Surrogate-model predictions (not calculations)

crystal  functional  remark  ΔE$_{form}$ [eV/atom]
glassy Sc$_2$O$_3$-La$_2$O$_3$ (molar ratio 52:48)  ML-r2SCAN meta-GGA  a learned potential made the glass  -3.43
glassy Si$_{0.46}$Mg$_{0.34}$Al$_{0.13}$Ti$_{0.07}$O$_{1.01}$N$_{0.39}$  ML-r2SCAN meta-GGA  a learned potential made the glass  -2.41
glassy La$_{0.66}$Si$_{0.34}$O$_{1.02}$N$_{0.44}$  ML-r2SCAN meta-GGA  a learned potential made the glass  -2.80
glassy Si$_{0.77}$Y$_{0.18}$Al$_{0.05}$O$_{1.54}$N$_{0.23}$  ML-r2SCAN meta-GGA  a learned potential made the glass  -2.79